AlSiOH glass (atomic ratio Al:Si:O:H = 13:73:4:10, mass density 2.374 g cm⁻³) was studied in ML-r2SCAN+rVV10 (remark: a learned potential made the glass), where its formation energy relative to the pure elements equals -0.02 eV/atom.
The (112) surface of La3Pt7Ir4 (space group C2/m) was studied in ML-r²SCAN, where its workfunction equals 4.16 eV.
The (0001) surface of SAg6 (space group R-3) was studied in ML-r²SCAN, where its *NH3 adsorption energy ΔE from r2SCAN equals -0.63 eV.
Within ML-HSE06, on the structure from r2SCAN+U, monoclinic In2V2O7 (space group C2/m) is found to have an ion-clamped dielectric constant from the HSE06 hybrid functional of 4.89.
Within ML-r²SCAN, monoclinic MgSi3AgO10 (space group P2_1/c) is found to have an estimated band gap Eg of 0.79 eV.
Within ML-r2SCAN+rVV10 with HSE06 band edges, ML HfS2 contacted by WSi2(110) (remark: this method failed a lab check) is found to have a ΦBn of 0.30 eV.
Within ML-r2SCAN+rVV10 with HSE06 band edges, a SnO(001) [P4/nmm]/ZrCl2(0001) [R3m] junction is found to have a valence band offset Ev(film) − Ev(substrate) of 0.21 eV.
Within ML-r2SCAN+rVV10, Hf23.1Y8.2Si6O47.7N15.1 glass (remark: a learned potential made the glass) is found to have a modulus of elasticity of 137 GPa.